Surrogate-model predictions for real and hypothetical materials (not first-principles results):

crystal; space group; system; theory; remark; result
Ti5Nb5Si3Sn3; R-3m, rhombohedral; -; ML-r²SCAN; -; resistivity times mean free path 26.0 ×10⁻¹⁶ Ω m²
orthorhombic BaCu2Se2; -; H interstitial, at the chemical potential limit most favorable to the defect; ML-r²SCAN with HSE06 band edges; further charges may be stable; formation energy with Fermi level at valence band top (charge -1) 2.77 eV
K3BO3; P21/c; -; ML-r²SCAN shifted to the HSE06 gap; -; birefringence at 589 nm 0.030
P63/mmc CuS(0001) on Pmc21 AlInN2(010) [wurtzite (10-10)], fit 2; -; -; ML-r²SCAN+rVV10 with HSE06 band edges; this method failed a lab check; hole barrier 1.81 eV
Ca-Cu-Zn compound Ca2Cu3Zn5; Ibam, orthorhombic; -; ML-r²SCAN; -; cohesive energy with spin-orbit coupling 2.52 eV/atom
body-centered tetragonal Li3BN2; -; -; ML-r²SCAN; -; r2SCAN gap without the coupling 3.88 eV
strontium nickel gold germanide (SrNiAuGe2); I-4m2, tetragonal; -; ML-r²SCAN; -; resistivity times mean free path 12.0 ×10⁻¹⁶ Ω m²
Rh-Ru-Sn compound Rh2RuSn; I-4m2, tetragonal; -; ML-r²SCAN; -; highest plasma frequency 4.44 eV
C–H glass (46 at.% C and 54 at.% H, density 2.380 g/cm³); -; -; ML-r²SCAN+rVV10; a learned potential made the glass; mean bond length 1.504 Å
Na2CN2; C2/m, monoclinic; -; ML-HSE06; -; estimated band gap with spin-orbit coupling 4.62 eV
yttrium silver tin sulfide (YAgSn2S4); P2/m, monoclinic; (100) surface plane; ML-r²SCAN; -; tensile surface stress averaged over directions 0.04 N/m
Cs2TcO3F3; P63mc; -; ML-DD-r²SCANH with spin-orbit coupling; -; excess of the least direct gap over the band gap by DD-r2SCANH 0.001 eV